Values estimated by a neural network for possibly hypothetical materials

Compound & Theory & Remark & n-type Schottky barrier [eV] \\
\hline
1L ZrS$_2$ in contact with Sn(100) & ML-r2SCAN+rVV10 with HSE06 band edges & this method failed a lab check & 0.3 \\
1L MoSi$_2$N$_4$ in contact with Ga(010) & ML-r2SCAN+rVV10 with HSE06 band edges & this method failed a lab check & 0.8 \\
1L GaS in contact with Ru(0001) & ML-r2SCAN+rVV10 with HSE06 band edges & this method failed a lab check & 0.8 \\
1L Sb$_2$Te$_3$ in contact with Zr(0001) & ML-r2SCAN+rVV10 with HSE06 band edges & this method failed a lab check & -0.1 \\
1L HfSe$_2$ in contact with PtTe & ML-r2SCAN+rVV10 with HSE06 band edges & this method failed a lab check & 0.3 \\
monolayer GaS on Pd(111) & ML-r2SCAN+rVV10 with HSE06 band edges & this method failed a lab check & 1.2 \\
1L SnSe$_2$ in contact with Au(111) & ML-r2SCAN+rVV10 with HSE06 band edges & this method failed a lab check & 0.0 \\
1L phosphorene in contact with PdTe$_2$ & ML-r2SCAN+rVV10 with HSE06 band edges & this method failed a lab check & 0.8 \\
1L SnO in contact with CoSi$_2$(110) & ML-r2SCAN+rVV10 with HSE06 band edges & this method failed a lab check & 1.6 \\
1L GaS in contact with MoSi$_2$(110) & ML-r2SCAN+rVV10 with HSE06 band edges & this method failed a lab check & 0.5 \\
1L GeS in contact with Ti$_2$CCl$_2$ & ML-r2SCAN+rVV10 with HSE06 band edges & this method failed a lab check & 1.6 \\
1L MoTe$_2$ in contact with Ni(111) & ML-r2SCAN+rVV10 with HSE06 band edges & this method failed a lab check & 0.7 \\
1L MoTe$_2$ in contact with Mo(110) & ML-r2SCAN+rVV10 with HSE06 band edges & this method failed a lab check & 0.6 \\
monolayer BiOCl on TaS2 & ML-r2SCAN+rVV10 with HSE06 band edges & this method failed a lab check & 1.4 \\
monolayer phosphorene on ZrSiS & ML-r2SCAN+rVV10 with HSE06 band edges & this method failed a lab check & 0.8 \\
monolayer antimonene on Pt3Sn(111) & ML-r2SCAN+rVV10 with HSE06 band edges & this method failed a lab check & 0.8 \\
1L ZrSe$_2$ in contact with HfN(100) & ML-r2SCAN+rVV10 with HSE06 band edges & this method failed a lab check & 0.2 \\
monolayer SnS2 on Ag(110) & ML-r2SCAN+rVV10 with HSE06 band edges & this method failed a lab check & 0.1 \\
1L WSi$_2$N$_4$ in contact with Au(111) & ML-r2SCAN+rVV10 with HSE06 band edges & this method failed a lab check & 1.6 \\
monolayer PtS2 on Co(10-10) & ML-r2SCAN+rVV10 with HSE06 band edges & this method failed a lab check & 1.3 \\
1L MoSSe (Se side down) in contact with Pb(100) & ML-r2SCAN+rVV10 with HSE06 band edges & this method failed a lab check & 0.6 \\
1L h-BN in contact with Bi(0001) & ML-r2SCAN+rVV10 with HSE06 band edges & this method failed a lab check & 2.8 \\
1L GeS in contact with MoSi$_2$(110) & ML-r2SCAN+rVV10 with HSE06 band edges & this method failed a lab check & 0.9 \\
1L PtS$_2$ in contact with ZrN(100) & ML-r2SCAN+rVV10 with HSE06 band edges & this method failed a lab check & 0.9 \\
1L GeSe in contact with ZrSiSe & ML-r2SCAN+rVV10 with HSE06 band edges & this method failed a lab check & 1.5 \\
1L GeSe in contact with Sb(01-12) & ML-r2SCAN+rVV10 with HSE06 band edges & this method failed a lab check & 1.0 \\
1L TiS$_3$ in contact with Cd(10-10) & ML-r2SCAN+rVV10 with HSE06 band edges & this method failed a lab check & 0.2 \\
1L BiOI in contact with Pd(110) & ML-r2SCAN+rVV10 with HSE06 band edges & this method failed a lab check & -0.2 \\
1L ZrS$_3$ in contact with TaSe$_2$ & ML-r2SCAN+rVV10 with HSE06 band edges & this method failed a lab check & 0.9 \\
1L ZrNCl in contact with AuIn$_2$(111) & ML-r2SCAN+rVV10 with HSE06 band edges & this method failed a lab check & 0.2 \\
1L antimonene in contact with Ir(111) & ML-r2SCAN+rVV10 with HSE06 band edges & this method failed a lab check & 1.0 \\
monolayer ZrNCl on Cr(110) & ML-r2SCAN+rVV10 with HSE06 band edges & this method failed a lab check & -0.1 \\